Values estimated by a neural network for real and hypothetical materials (not first-principles results)

ML-DFT-r2SCAN run on LiY2Sn6 in Cmmm, (001) surface plane finished: work function = 3.95 eV
ML-DFT-r2SCAN run on amorphous Si:H (24 at.% H, 2.260 g/cc) (remark: a learned potential made the glass) finished: εs = 14.6
ML-DFT-r2SCAN run on Ag7BiSe6 in R3 finished: bulk modulus K = 45.6 GPa
ML-DFT-r2SCAN run on Fe2Rh3Pd in P4/mmm finished: Drude plasma frequency = 5.33 eV
ML-r2SCAN+U run on B20TiO32 in R32 finished: bulk modulus K = 27.5 GPa
an ML model of a dielectric-dependent hybrid+SOC run on BaGe0.25Hf0.75O3/KNbO3 grown on KTa0.5Nb0.5O3(001) (remark: this method failed a lab check) finished: valence band offset Ev(BaHf0.75Ge0.25O3) − Ev(KNbO3) = -0.22 eV
ML-DFT-r2SCAN run on Ta3V on amorphous ZrO2 with 7 O/nm² between them (remark: a learned potential made the glass) finished: unrelaxed work of separation = 2.92 J m-2
ML-DFT-r2SCAN run on Zr4Cr4SiO3 in Imm2 finished: E_form = -1.52 eV per atom